These notes report only estimates from a machine-learned model of what the named methods would give, not calculations or measurements. Some random noise has been added.

The surrogate HSE06 number for the neutral binding energy (referenced to the two isolated neutral defects, positive if pairing is favoured) of a single Te atom replacing S directly beside the B_Mo substitutional defect in monolayer MoS2 is 0.6 eV.
At the surrogate r2SCAN level, the best-site segregation energy for the S_Si substitutional defect at the plane of contact between Pd and Si(001) (remark: an idealized interface) is -2.7 eV.
The predicted segregation energy (energy change on moving the dopant from inside the semiconductor to its most stable interface site) for an interface between ZrGe2 and Si(001) containing P at a site normally held by Si (remark: an idealized interface), using surrogate r2SCAN, is -0.8 eV.
As for Zn(0001)/rhombohedral trifluoride-type AlF3(01-12) with 10.4 atoms of O per square nanometre between film and substrate (remark: not checked against measurements), the work of adhesion (energy per area to part the interface into relaxed surfaces, leaving the impurity where the energy is lower) with surrogate r2SCAN comes out at 0.37 J/m2.
Based on surrogate r2SCAN, the dopant segregation energy (positive if the dopant prefers the semiconductor interior to every interface site) for one F atom in an interstitial position located at the SiGe(110)/Tl boundary (remark: an idealized interface) is estimated at -1.8 eV.
For reference, the surrogate HSE06 defect-pair binding energy (all species neutral, positive for attraction) for a defect pair in Si with one Co atom in place of a host Si atom next to the C_i defect is about 1.74 eV.
Surrogate r2SCAN+rVV10 predicts the relaxed work of separation (cost per unit area of detaching the film, with the impurity on the more favourable face) for a layer of Cu(001) on a substrate of Al-ended 211 MAX-type V2AlC(0001) with 5.0 atoms of P per square nanometre sandwiched between them (remark: this method has passed no lab check, and failed one on pairs that react) to be 2.1 J/m².
Within surrogate HSE06, the pair dissociation energy (energy needed to split the neutral pair into isolated neutral defects) for Si (Fd-3m) containing Cl at a site normally held by Si and the S_Si substitutional defect as nearest neighbours comes to 2.5 eV.
Within surrogate HSE06, the pair binding energy for the Re-on-B substitution adjacent to the F interstitial in bulk hexagonal BN (remark: all defects neutral) comes to 1.8 eV.
